ML-r²SCAN predicts that AuRh2Mg [No. 157] has a stiffness coefficient c33 of 253 GPa. ML-r²SCAN gives Ta2Th2C3 [No. 12] a stiffness coefficient c33 of 311 GPa. ML-r²SCAN gives AgRhF4 [C2/c] a stiffness coefficient c33 of 78 GPa. ML-r²SCAN+rVV10 gives Ga2AlF7 [Cmcm] a stiffness coefficient c33 of 127 GPa. ML-r²SCAN+rVV10 predicts that SmAm4Se5 [R-3m] has a stiffness coefficient c33 of 93 GPa. ML-r²SCAN+rVV10 gives La3PTe2 [P-3m1] a stiffness coefficient c33 of 93 GPa. ML-r²SCAN predicts that Sn4RhLa2 [No. 38] has a stiffness coefficient c33 of 110 GPa. ML-r²SCAN gives ZrPd2Ge [No. 194] a stiffness coefficient c33 of 250 GPa.